A fitted model's guesses for possibly hypothetical materials

## non-crystalline Si18As45Se37
ML-r2SCAN+D3 results
remark: a learned potential made the glass
E_form: -0.12 eV atom⁻¹

## amorphous Ge13As4Te52S31
an ML model of a learned potential results
ρ: 4.51 g/cm^3

## Ca2Y2Se5 (space group R-3m, no. 166), Re substitutional on Ca
ML-r2SCAN+rVV10 with HSE06 band edges results
remark: further charges may be stable
(0/-) acceptor level above the valence band: 2.14 eV

## non-crystalline Ge27Sb6As45Se22
an ML model of a learned potential results
ρ: 4.78 g/cm^3

## junction between Ba0.5Sr0.5ZrO3 and KTaO3 (substrate: Ba0.5Ca0.5Hf0.5Sn0.5O3(001))
an ML model of a dielectric-dependent hybrid+SOC results
remark: this method failed a lab check
hole barrier from Ba0.5Sr0.5ZrO3 into KTaO3: -0.40 eV

## junction between InAlAs (In fraction 0.0625) and In0.5625Ga0.4375As0.125P0.875 (substrate: Al0.5Ga0.5As(001))
ML-HSE06+SOC results
remark: this method failed a lab check
electron barrier from In0.0625Al0.9375As into In0.5625Ga0.4375As0.125P0.875: -0.14 eV

## Zn16In2S12O7 (space group C2/c, no. 15), at T = 300 K
ML-DFT-r2SCAN results
lattice thermal conductivity κ_l in the absence of isotopic disorder: 5.6 W/(m·K)

## In2AsP(001) contacted by Pd3Sn
ML-r2SCAN with HSE06 band edges results
remark: this method failed a lab check
Φ_Bn: 0.03 eV

## Y4W2Si3C3 (space group C2/c, no. 15)
ML-r2SCAN, quasi-harmonic to first order results
r2SCAN-calculated average linear thermal expansivity at T = 300 K: 7.1 ppm/°C

## Sr4HfN4 (space group P-1, no. 2)
ML-DFT-r2SCAN results
m_e*: 0.40 m_e

## Ta(As) alloy at 850 K
ML-DFT-r2SCAN results
ΔG_seg at grain boundaries: -1.42 eV

## BaSeS3 (space group Pnma, no. 62)
ML-DFT-r2SCAN results
high-frequency dielectric constant ε_∞ (r2SCAN): 5.62

## a-ZrO2 with a crystalline Ru3W overlayer, with 2 interfacial O atoms per nm²
ML-DFT-r2SCAN results
remark: a learned potential made the glass
work of adhesion W_ad for rigid separation: 2.46 J/m^2

## Sr4Mn9V3O20(001) surface (space group P21/m, no. 11), from the bulk band edges
ML-DFT-HSE06 results
ionization energy: 4.62 eV

## non-crystalline 64.2SiO2-30.5SrO-3.7P2O5-1.6K2O (mol%)
ML-r2SCAN with HSE06's shift results
remark: a learned potential made the glass; this method failed a lab check
estimated optical gap E_opt from Tauc extrapolation: 6.44 eV

## Na7CN2(101) surface (space group P4/mmm, no. 123)
ML-DFT-r2SCAN results
meta-GGA (r2SCAN) adsorption energy for *Cl: -2.25 eV

## osmium (Os) (space group P63/mmc, no. 194), single gallium impurity atom
ML-DFT-r2SCAN results
E_sol relative to the pure solute element: 0.92 eV

## silicon diselenide (SiSe2) (space group P21/c, no. 14), P substitutional on Si
ML-r2SCAN+rVV10 with HSE06 band edges results
remark: further charges may be stable
(+/0) donor level above the valence band: 1.71 eV

## V5RhIr4 (space group P4/mmm), (113) surface
ML-DFT-r2SCAN results
surface energy σ: 2.77 J/m^2

## PNF2 (space group Cmc21, no. 36)
ML-r2SCAN+rVV10 results
hole effective mass: 4.9 m_e

## Ba2CrMoO6 (space group I4/mmm, no. 139), at T = 300 K
ML-r2SCAN+U results
lattice thermal conductivity κ_l in the absence of isotopic disorder: 8.2 W/(m·K)

## MnZn2Te6(100) surface (space group C2/m, no. 12)
ML-DFT-r2SCAN results
workfunction: 5.19 eV

## Sc(SH)S (space group P21/c, no. 14)
ML-r2SCAN+rVV10 results
compression modulus: 40.6 GPa

## Ca6Nb5Fe5Ni6O30 (space group Imm2)
ML-r2SCAN+U results
remark: without LO-TO splitting
ω_max(Γ): 787 cm^-1

## Ac4RhIr2 (space group C2/m)
ML-DFT-r2SCAN results
shear modulus G: 19.8 GPa

## diamond(111) contacted by Mo3Si
ML-r2SCAN with HSE06 band edges results
remark: this method failed a lab check
Φ_Bn: 4.23 eV

## AlP(001) contacted by Ti2N
ML-DFT-r2SCAN results
specific interface energy γ_i: 1.07 J/m^2

## Ni3Si on GaN(0001)
ML-DFT-r2SCAN results
specific interface energy γ_i: 1.85 J/m^2

## Y2CuAl (space group P3, no. 143)
ML-DFT-r2SCAN results
E_form: -0.33 eV atom⁻¹

## P212121 ZnO2H2(001) on Pm-3m CsCl(110)
ML-r2SCAN+rVV10 results
remark: this method failed a lab check
interfacial work of separation: 0.56 J/m^2

## YScO3/CaZrO3 on Ba0.5Pb0.5Sn0.5Ti0.5O3(001)
an ML model of a dielectric-dependent hybrid+SOC results
remark: this method failed a lab check
hole barrier from YScO3 into CaZrO3: 0.60 eV

## Y2TiO5 (space group Pnma, no. 62), Y vacancy
ML-DFT-HSE06 results
remark: further charges may be stable
(0/-) acceptor level above the valence band: 1.45 eV